Crystal	Symmetry	Case	Theory	Remark	Result
LiInS2	R-3m	-	ML-evGW0	-	estimated bandgap 3.2 eV
monoclinic Al₂O₃(100) with a SrTl(100) overlayer	-	-	ML-r2SCAN+rVV10 with HSE06 band edges	this method failed a lab check	Schottky barrier to the conduction band 1.4 eV
ZrO₂ with a Be₃Tl metal gate	-	-	ML-r2SCAN meta-GGA	a learned potential made the glass	work of separation with slabs frozen at the interface geometry 2.5 J m⁻²
B–Si–Zr–O glass (17.8 at.% B, 12 at.% Si, 6.5 at.% Zr and 63.7 at.% O)	-	-	ML-r2SCAN+rVV10	a learned potential made the glass	formation energy per atom (E_form) -2.9 eV/atom
trigonal SiO₂(011̄1)/TiO₂(101) [I4₁/amd] heterointerface	-	-	ML-r2SCAN+rVV10 with HSE06 band edges	-	valence-band edge of SiO₂ above that of TiO₂ -0.5 eV
(0001) rhombohedral LuMg₂SbO₆ surface	R3̄	-	an ML model of the study of adsorption in HSE06 (starting from r2SCAN's structures)	-	CO adsorption energy (HSE06) -0.4 eV
(111) cubic Ni₇Zn surface	Fm3̄m	-	ML-r2SCAN meta-GGA	-	γ_surf 2.0 J m⁻²
Sc3Si5 on ZnSe(001)	-	-	ML-r2SCAN meta-GGA	-	interface energy -0.3 J m⁻²
Si–P–Ti–B–O glass (12.7 at.% Si, 11.1 at.% P, 5.7 at.% Ti, 2.2 at.% B and 68.2 at.% O)	-	-	ML-r2SCAN+rVV10	a learned potential made the glass	formation energy per atom (E_form) -2.7 eV/atom
Pm-3m Mg3NF3(100) on Fd-3m ZnGa2O4(100)	-	-	ML-r2SCAN+rVV10	this method failed a lab check	work of separation per unit area 1.8 J m⁻²
monoclinic Ni₃AlSi	C2/m	-	ML-r2SCAN meta-GGA	-	rigidity modulus 76 GPa
tetragonal MgNiBi	P4₂/mbc	-	ML-r2SCAN meta-GGA	-	formation energy -0.1 eV/atom
interface between HfS₁.₇₁N₀.₁₉ and 1L-MoS₂	-	-	ML-r2SCAN with hybrid band edges	a learned potential made the glass; this method failed a lab check	electron barrier height 1.3 eV
monoclinic Zn₃Mo₂O₉	P2₁/m	nitrogen-for-oxygen substitution (N_O), at the chemical potential limit most favorable to the defect	ML-r2SCAN with HSE06 band edges	further charges may be stable	formation energy (E_F = E_g/2) 3.0 eV
Sb(0001)/LaScO₃(010) interface	-	-	ML-r2SCAN+rVV10 with HSE06 band edges	-	Schottky barrier to the conduction band 2.9 eV
crystalline Ti3YN4 on amorphous HfO2	-	-	ML-r2SCAN meta-GGA	a learned potential made the glass; this method failed a lab check	EWF 3.5 eV
monoclinic Ba₃CuSb₂O₉	Cc	-	ML-r2SCAN+U	-	estimated bandgap 1.4 eV
glassy ZrAlB (atomic ratio Zr:Al:B = 75:11:14)	-	-	ML-r2SCAN meta-GGA	a learned potential made the glass; the modulus is about 15% above a fully relaxed glass's	E-modulus 88 GPa
cubic Tl₃NbS₄	I4̄3m	thallium hopping between interstitial positions, ion charge: 1, path: the easiest	ML-r2SCAN+rVV10 on a learned potential's paths	-	barrier height for migration 0.1 eV
Al16H14S4	P21/c	-	ML-r2SCAN+rVV10	-	estimated bandgap 0.2 eV
Ta2CrRu	P4/mmm	-	ML-r2SCAN meta-GGA	-	formation energy -0.3 eV/atom
cubic Yb₃Fe₆Si₂	Pm3̄m	-	ML-r2SCAN meta-GGA	-	formation energy -0.1 eV/atom
cubic cesium aluminate	Fd3̄m	-	ML-r2SCAN meta-GGA	-	m_e* 0.4 m_e
tetragonal Rb₂TlBiO₄	I4̄	-	ML-GW (G₀W₀@HSE06)	-	estimated bandgap 3.6 eV